Estimated by a model fitted to DFT

A complex of substitutional P on the Si site and substitutional Te on the C site in 3C-carborundum was studied in estimated HSE06, where its Eb (positive = bound) for neutral defects equals -0.16 eV. A complex of substitutional P on the O site and a H interstitial in wurtzite beryllium monoxide was studied in ML-predicted HSE06, where its Eb (positive = bound) for neutral defects equals 5.94 eV. Within ML-estimated HSE06, a complex of substitutional Mo on the Ga site and substitutional S on the O site in beta-gallium sesquioxide is found to have an Eb (positive = bound) for Mo(Ga)^{1+} + S(O)^{0} ⇌ (Mo(Ga)-S(O))^{1+} of -0.03 eV. A complex of a substitutional C atom and a Cu interstitial in diamond-cubic germanium (space group Fd-3m) was studied in estimated HSE06, where its Eb (positive = bound) for p-type limit, EF = Ev equals 0.03 eV. A complex of substitutional Li on the Si site and a missing N atom in beta-trisilicon tetranitride (space group P6_3/m) was studied in estimated HSE06, where its Eb (positive = bound) for Li(Si)^{0} + v(N)^{1+} ⇌ (Li(Si)-v(N))^{1+} equals 3.33 eV. Within ML-estimated HSE06, a complex of substitutional As on the Mg site and substitutional La on the Mg site in magnesium monoxide (space group Fm-3m) is found to have an Eb (positive = bound) for neutral defects of 2.58 eV. Within ML-predicted HSE06, Cl on S's site next to interstitial C in zinc-blende ZnS (space group F-43m) is found to have an Eb (positive = bound) for neutral defects of 1.84 eV. Within ML-estimated HSE06, a complex of substitutional Fe on the Ge site and a missing O atom in rutile germanium(IV) oxide is found to have an Eb (positive = bound) for p-type limit, EF = Ev of -0.4 eV. Within ML-estimated HSE06, a complex of a F interstitial and a Fe interstitial in rhombohedral lanthanum aluminium oxide is found to have an Eb (positive = bound) for F(i)^{0} + Fe(i)^{3+} ⇌ (F(i)-Fe(i))^{3+} of 0.77 eV. Within ML-predicted HSE06, a complex of substitutional Sb on the Ti site and a missing Ti atom in tetragonal strontium titanium trioxide (space group I4/mcm) is found to have an Eb (positive = bound) for Sb(Ti)^{1+} + v(Ti)^{4-} ⇌ (Sb(Ti)-v(Ti))^{3-} of 0.13 eV. A complex of substitutional Na on the Al site and the O self-interstitial in alpha-aluminum(III) oxide (space group R-3c) was studied in ML-estimated HSE06, where its Eb (positive = bound) for Na(Al)^{1+} + O(i)^{1+} ⇌ (Na(Al)-O(i))^{2+} equals 1.32 eV. A complex of a substitutional P atom and a Mn interstitial in c-elemental silicon was studied in estimated HSE06, where its Eb (positive = bound) for EF = Ev + Eg/2 equals -0.28 eV.